Crystal & Space group & Case & Functional & Result \\
\hline
NiAs2 on InGaP2(110) & - & - & ML-r2SCAN & interfacial energy 0.86 J/m^2 \\
barium nickel fluoride & Cmc2$_{1}$, no. 36 & - & ML-r2SCAN+U and HSE06 & static dielectric constant ε$_{0}$ 9.7 \\
Nb3Ta2C & P4132 & (211) surface & ML-RPBE & adsorption energy of atomic hydrogen at the GGA-RPBE level -1.06 eV \\
Ba3Ni2Sn3 & P63/mmc & - & ML-r2SCAN & formation energy per atom -0.48 eV atom⁻¹ \\